formula & theory & interface energy [J/m2] \\
\hline
Nb3Te on AlGaAs2(001) & ML-r2SCAN & 0.54 \\
ZrZn2 on AlN(0001) & ML-r2SCAN & 1.29 \\
Si(111) with a Co$_2$Si overlayer, with Au segregated at the interface & ML-r2SCAN & 0.40 \\
Re on Ga2AsSb(001) & ML-r2SCAN & 1.44 \\
GaN(10$\bar{1}$0) with a RhAs overlayer & ML-r2SCAN & 1.64 \\
c-BN(110) with a ZrRh$_3$ overlayer & ML-r2SCAN & 3.45 \\
CdS(10$\bar{1}$0) with a FeB$_4$ overlayer & ML-r2SCAN & 1.85 \\
Ga$_2$AsP(001) with a ZrVSi overlayer & ML-r2SCAN & -0.07 \\
AlGaSb$_2$(001) with a HfAl$_3$ overlayer & ML-r2SCAN & 1.11 \\
Si(100) with a PdSb overlayer, with Hf segregated at the interface & ML-r2SCAN & 0.48 \\
Si(100) with a TiRu overlayer, with Sc segregated at the interface & ML-r2SCAN & 0.65 \\
Si(110) with a Re overlayer, with Ti segregated at the interface & ML-r2SCAN & 0.47 \\
GaN(10$\bar{1}$0) with a ZrAl$_3$ overlayer & ML-r2SCAN & 0.85 \\
Er on ZnS(001) & ML-r2SCAN & -3.90 \\
YGa on CdZnTe2(110) & ML-r2SCAN & -0.56 \\
c-BN(110) with a ZrIr$_3$ overlayer & ML-r2SCAN & 3.61 \\